{"formula": "InAs/GaSb0.5As0.5 heterostructure, strained to Ge (110)", "xc": "ML-HSE06 + SOC", "remark": "this method failed a lab check", "conduction-band offset (second layer minus the first layer) [eV]": 0.66}
{"formula": "Ge0.4375Si0.5625/Sn0.0625Si0.9375 heterostructure, strained to Si0.5Ge0.5 (001)", "xc": "ML-HSE06 + SOC", "remark": "this method failed a lab check", "conduction-band offset (second layer minus the first layer) [eV]": -0.25}
{"formula": "AlP0.9375Sb0.0625/InAs0.3125P0.6875 on InP(001)", "xc": "ML-HSE06 + SOC", "remark": "this method failed a lab check", "conduction-band offset (second layer minus the first layer) [eV]": -0.10}
{"formula": "InP/Zn0.4375Cd0.5625S0.6875Te0.3125 on InAs(001)", "xc": "ML-HSE06 + SOC", "remark": "this method failed a lab check", "conduction-band offset (second layer minus the first layer) [eV]": 0.16}
{"formula": "Ga0.6875Al0.3125N/Al0.8125In0.1875N heterostructure, strained to AlN (10−10)", "xc": "ML-HSE06 + SOC", "remark": "this method failed a lab check", "conduction-band offset (second layer minus the first layer) [eV]": -0.15}
{"formula": "GaP0.375Sb0.625/In0.4375Ga0.5625P on GaAs(001)", "xc": "ML-HSE06 + SOC", "remark": "this method failed a lab check", "conduction-band offset (second layer minus the first layer) [eV]": -0.06}
{"formula": "GaP0.125As0.875/Ge0.03125Si0.96875 heterostructure, strained to Si0.1875Ge0.8125 (001)", "xc": "ML-HSE06 + SOC", "remark": "this method failed a lab check", "conduction-band offset (second layer minus the first layer) [eV]": -0.72}
{"formula": "GaP/In0.375Al0.3125Ga0.3125P heterostructure, strained to GaAs (001)", "xc": "ML-HSE06 + SOC", "remark": "this method failed a lab check", "conduction-band offset (second layer minus the first layer) [eV]": 0.16}